Properties predicted by machine learning for real and hypothetical materials (not calculations)

ML-r²SCAN+rVV10 gives the ML SnS/NbSe₂ interface an unrelaxed interfacial cleavage energy of 0.4 J/m². ML-r²SCAN+rVV10 gives the ML PdSe₂/Nb(110) interface an unrelaxed interfacial cleavage energy of 5.3 J/m². ML-r²SCAN+rVV10 predicts that the ML ZrSe₂/Cu₃Au(111) interface has an unrelaxed interfacial cleavage energy of 0.9 J/m². ML-r²SCAN+rVV10 gives the ML MoSSe (Se side down)/Pb(100) interface an unrelaxed interfacial cleavage energy of 0.4 J/m². ML-r²SCAN+rVV10 gives the ML MoSSe (S side down)/Cu₃Au(111) interface an unrelaxed interfacial cleavage energy of 0.8 J/m². ML-r²SCAN+rVV10 predicts that the ML α-In₂Se₃ (octahedral In down)/Ni(111) interface has an unrelaxed interfacial cleavage energy of 1.9 J/m². ML-r²SCAN+rVV10 predicts that monolayer GaS on Ir(111) has an unrelaxed interfacial cleavage energy of 0.9 J/m². ML-r²SCAN+rVV10 gives the ML MoSe₂/ZrTe₂ interface an unrelaxed interfacial cleavage energy of 0.3 J/m². ML-r²SCAN+rVV10 predicts that the ML PdSe₂/Cu(111) interface has an unrelaxed interfacial cleavage energy of 1.9 J/m². ML-r²SCAN+rVV10 gives the ML WSSe (S side down)/RuAl(110) interface an unrelaxed interfacial cleavage energy of 1.4 J/m². ML-r²SCAN+rVV10 predicts that the ML GeS/Co(0001) interface has an unrelaxed interfacial cleavage energy of 2.5 J/m². ML-r²SCAN+rVV10 gives the ML MoS₂/In(101) interface an unrelaxed interfacial cleavage energy of 0.5 J/m².